Machine-learning estimates for real and hypothetical materials

Th3As3Te (R3c); ML-DFT (r2SCAN); enthalpy of formation: -1.54 eV atom⁻¹
Fe5P2Rh3S3O26 (P-42m); ML-r2SCAN+U (remark: without LO-TO splitting); highest phonon wavenumber at q = 0 (without LO–TO splitting): 1192 cm^-1
Cr8SiGe3O16 (C2/m); ML-DFT (r2SCAN); shear modulus of elasticity: 49 GPa
SrCaAl4O8 (Fd-3m); ML-DFT (r2SCAN); average LTC at 300 K excluding isotope scattering, from r2SCAN Boltzmann transport calculations: 4.3 W/m·K
amorphous Co72Hf14Zr14; ML-DFT (r2SCAN) (remark: a learned potential made the glass; the modulus is about 15% above a fully relaxed glass's); Young's modulus of elasticity: 130 GPa
amorphous In31Ge36Se33; ML-r2SCAN with HSE06's shift (remark: a learned potential made the glass; this method failed a lab check); predicted Eg (Tauc): 0.36 eV
LiAlSiO4 (P1); ML-hybrid DFT (HSE06); predicted band-gap energy: 6.89 eV
a-Ge0.9Al0.1O1.95/InGaSb2 gate stack; ML-r2SCAN with hybrid band edges (remark: a learned potential made the glass; this method failed a lab check); conduction band offset ΔEc (positive if lower in InGaSb2): 1.81 eV
CuZn (110)/GeO2 (101) (rutile type) interface; ML-r2SCAN+rVV10 with HSE06 band edges; n-type Schottky barrier: 0.61 eV
amorphous Si58Sb26Ca16 oxide; ML-r2SCAN+rVV10 (remark: a learned potential made the glass); formation energy per atom: -2.61 eV atom⁻¹
La8Pt5Au (C2/m); ML-DFT (r2SCAN); Drude plasma frequency: 2.33 eV
Cu2HgSe3 (P21/m), (001) surface; ML-r2SCAN+rVV10; surface energy per unit area: 0.27 J/m2
BaMoO3(SO3) (P21/c), Cl_O center, in the growth limit that most favours this defect; ML-r2SCAN with HSE06 band edges (remark: further charges may be stable); formation energy (EF = Eg/2): 1.34 eV
SrCu4 (I4/mmm), Cu and Sr on each other's sites, charge: 0; ML-DFT (r2SCAN); E_f (close antisite pair): 3.59 eV
Sr2NdSbO6 (P21/c); ML-DFT (r2SCAN); total (electronic + ionic) dielectric constant: 17.7
Sr2CuO3 (Immm), interstitial Sr diffusion, ion charge: 2, path: the easiest; ML-r2SCAN on a learned potential's paths; diffusion barrier: 1.24 eV
HgGe4S5 (R3m); ML-r2SCAN and r2SCAN+rVV10; total (electronic + ionic) dielectric constant: 20.7
Li2Cu3Ag (I41/amd); ML-DFT (r2SCAN); enthalpy of formation: -0.01 eV atom⁻¹
YPt5Sb (11-20) surface (R-3); ML-DFT (r2SCAN); WF: 4.62 eV
RuAl (110)/Ta2Se (001); ML-r2SCAN+rVV10 (remark: this method failed a lab check); work of separation: 1.29 J/m2
Ti2Ga3Ni6Ge5O22 (Cm); ML-r2SCAN+U; shear modulus of elasticity: 67 GPa
β-Al0.25In0.5Ga1.25O3/β-(InxGa1−x)2O3 (x = 0.125) heterojunction, (010) orientation, at the in-plane lattice constant of β-Al0.5In0.25Ga1.25O3; an ML model of a dielectric-dependent hybrid + spin-orbit coupling (remark: this method failed a lab check); valence band offset ΔEv (positive if lower in β-In0.25Ga1.75O3): 0.17 eV
CaPt gate electrode on a-HfSiO4, with 4.5 O/nm² at the interface; ML-DFT (r2SCAN) (remark: a learned potential made the glass); work per unit area to separate the interface without relaxation: 2.13 J/m2
LaAgPd2 (F-43m); ML-DFT (r2SCAN); Drude plasma frequency: 4.10 eV
Zr3TaTi2WC3 (Amm2); ML-DFT-PBEsol; K0: 191 GPa
a-Al0.9Sm0.1O1.5/4H-SiC gate stack; ML-r2SCAN with hybrid band edges (remark: a learned potential made the glass; this method failed a lab check; 4f levels left out); conduction band offset ΔEc (positive if lower in 4H-SiC): 0.98 eV
Li17Al2Zn4Cu3S17 (C2/c); ML-r2SCANh (remark: without LO-TO splitting); highest phonon wavenumber at q = 0 (without LO–TO splitting): 517 cm^-1
Be2Ge2AsP3 (C2), carriers: holes; ML-HSE06 with spin-orbit coupling where it matters, averaged at 300 K, over all directions; HSE06 mean hole effective mass mh*: 0.36 mₑ
YTi12Mn3Zn (P-42m); ML-DFT (r2SCAN); predicted band-gap energy: 0.00 eV
amorphous SiO2/HfO2 with an oxide layer of 75% Ba and 25% Hf; ML-DFT (r2SCAN) (remark: a learned potential made the glass; this method failed a lab check; the HfO2 is largely crystalline); threshold voltage shift: -1.108 V
Ba2ZnO3 (C2/c), interstitial P; an ML model of the study of a defect (r2SCAN, against HSE06's band edges) (remark: further charges may be stable); defect formation enthalpy at mid-gap EF under the growth conditions most favourable to the defect: 4.71 eV
ZnAl2Se4 (Cmcm), Zn migration by the vacancy mechanism, charge: 1, path: the easiest; ML-r2SCAN on a learned potential's paths; diffusion barrier: 0.83 eV